# Output of a DFT surrogate for real and hypothetical materials

When Mo<sub>3</sub>S<sub>4</sub> on top of GaSb (110) is calculated with ML-r2SCAN meta-GGA, the specific interface energy γ<sub>i</sub> is 0.49 J/m2.
When YGa2 on BeTe(001) is calculated with ML-r2SCAN meta-GGA, the specific interface energy γ<sub>i</sub> is -0.02 J/m2.